Compound  Method  Remark  Work of separation (WoS) [J/m^2]
bismuth(01-12) (R-3m)/copper(100) (Fm-3m)  ML-r²SCAN+rVV10  this method failed a lab check  1.56
AlInN2(010) (Pmc21) [wurtzite (10-10)]/copper indium diselenide (101) (I-42d)  ML-r²SCAN+rVV10  this method failed a lab check  1.12
lithium iodide (110) (Fm-3m)/xenon(111) (Fm-3m)  ML-r²SCAN+rVV10  this method failed a lab check  0.14
R-3m Y2C(0001) on P-31m Ta2N(0001)  ML-r²SCAN+rVV10  this method failed a lab check  3.27
niobium diselenide (0001) (P63/mmc)/cadmium telluride (110) (F-43m)  ML-r²SCAN+rVV10  this method failed a lab check  0.23
Pmc21 AlInN2(010) [wurtzite (10-10)] on Pm-3m TmTl(110)  ML-r²SCAN+rVV10  this method failed a lab check  2.56
Pnma AlO2H(100) on C2/c BaAl4O7(100)  ML-r²SCAN+rVV10  this method failed a lab check  0.78
R-3m RbLaSe2(0001) on Cmcm AgCuS(100)  ML-r²SCAN+rVV10  this method failed a lab check  0.40
Pnma Li3PO4(100) on I-42d AgAlS2(103)  ML-r²SCAN+rVV10  this method failed a lab check  0.82
dicobalt silicide (101) (Pnma)/indium phosphide (110) (F-43m)  ML-r²SCAN+rVV10  this method failed a lab check  2.58
gold(I) iodide (001) (P42/ncm)/copper tantalum selenide (110) (P-43m)  ML-r²SCAN+rVV10  this method failed a lab check  0.36
AlGaAs2(001) (P-4m2) [zincblende (100)]/Nb5Te4(110) (I4/m)  ML-r²SCAN+rVV10  this method failed a lab check  0.74